Learned estimates of DFT results for possibly hypothetical materials (not simulated directly)

We ran ML-r²SCAN+rVV10 with HSE06 band edges on calcium cyanamide (01-12) (R-3m) deposited on Ca₂ZnN₂ (001) (I4/mmm) and found that its valence offset (film less substrate) is -2.08 eV.
We ran ML-r²SCAN on tetragonal La₃Ga₄Cl (I4/mcm) and found that its resistivity at 300 K is 59 μΩ cm.
When amorphous Ge₃₂Se₂₇Te₄₁ is calculated with ML-r²SCAN+rVV10 (remark: a learned potential made the glass), the density is 4.95 g/cm³.
We ran ML-r²SCAN+rVV10 on a film of gold (110) (Fm-3m) on dicopper tin trisulfide (010) (Cc) (remark: this method failed a lab check) and found that its work of separation is 1.33 J/m².